Learned estimates of DFT results for known or invented materials (not simulated directly)

According to ML-DFT-r2SCAN, BaCaTi2O6 in Amm2 has an incompressibility K of 92 GPa.

According to ML-DFT-r2SCAN, V6B2CN in Fm-3m has an incompressibility K of 277 GPa.

At the ML-DFT-r2SCAN level, BiGa₂ScB₄O₁₂ in C2 shows an incompressibility K of 177 GPa.

At the ML-DFT-r2SCAN level, Sn₂PtCa₂ in C2/m shows an incompressibility K of 59 GPa.

At the ML-DFT-r2SCAN level, Pd₂Mg in Fd3̄m shows an incompressibility K of 125 GPa.

According to ML-r2SCAN+rVV10, In₁₀Tl₆IBr₁₆ in C2/m has an incompressibility K of 19 GPa.

According to ML-DFT-r2SCAN, Te₃PdSi₄ in R3 has an incompressibility K of 54 GPa.

According to ML-DFT-r2SCAN, ZnPr₂BaS₅ in I4/mcm has an incompressibility K of 66 GPa.

According to ML-DFT-r2SCAN, Sc3PdGa3 in P-1 has an incompressibility K of 92 GPa.

At the ML-DFT-r2SCAN level, Ba3Ni in P63/m shows an incompressibility K of 9 GPa.

At the ML-r2SCAN+U level, Co₂Y₂BaO₇ in I4/mmm shows an incompressibility K of 179 GPa.

At the ML-DFT-r2SCAN level, Al2RhIr in Cmmm shows an incompressibility K of 232 GPa.

According to ML-DFT-r2SCAN, Zn₅B₃O₉F in Pnma has an incompressibility K of 145 GPa.

According to ML-r2SCAN+U, Ni₆O₇F₅ in Cm has an incompressibility K of 107 GPa.

According to ML-DFT-r2SCAN, ErIn2Ga4 in Cmmm has an incompressibility K of 60 GPa.

According to ML-DFT-r2SCAN, Bi₂Ba₂O₅ in Ima2 has an incompressibility K of 61 GPa.

At the ML-DFT-r2SCAN level, Co₅RhTi₂ in Amm2 shows an incompressibility K of 189 GPa.

At the ML-r2SCAN+rVV10 level, La₃H₁₁NO₇As₂Zn in P1̄ shows an incompressibility K of 37 GPa.

At the ML-r2SCAN+rVV10 level, Al₂TaO₆ in C2/c shows an incompressibility K of 161 GPa.

At the ML-r2SCAN+rVV10 level, TcNaCl₅ in C2/c shows an incompressibility K of 16 GPa.

At the ML-DFT-r2SCAN level, AuMgSr₄C₂ in Amm2 shows an incompressibility K of 29 GPa.

At the ML-DFT-r2SCAN level, Mo₁₃Zn₆AlLa₁₂ in I4/mmm shows an incompressibility K of 66 GPa.

At the ML-DFT-r2SCAN level, Sn₅Ni₂La₄ in C2/m shows an incompressibility K of 66 GPa.

At the ML-DFT-r2SCAN level, La2Mn2Ni3Ir2Pd in Imm2 shows an incompressibility K of 128 GPa.

According to ML-DFT-r2SCAN, Zr₄Ca₁₅Si₁₅ in P2₁/m has an incompressibility K of 59 GPa.

According to ML-DFT-r2SCAN, Sc₂ZnTe₄ in Fd3̄m has an incompressibility K of 54 GPa.

At the ML-DFT-r2SCAN level, Cr₉ZnNb₁₀Zr₂Ge₂ in Cmmm shows an incompressibility K of 138 GPa.

According to ML-DFT-r2SCAN, Fe3Al2N2 in Cmmm has an incompressibility K of 168 GPa.

According to ML-DFT-r2SCAN, SnCu₄Te₄ in R3̄m has an incompressibility K of 57 GPa.

At the ML-r2SCAN+U level, Cr₂In₂GeMo₃O₁₆ in P1̄ shows an incompressibility K of 126 GPa.

According to ML-DFT-r2SCAN, Pd₂Cr₄Zn₇V₅Ti₄ in P6̄2m has an incompressibility K of 118 GPa.

According to ML-DFT-r2SCAN, InCu₂Y₃ in P4/mmm has an incompressibility K of 70 GPa.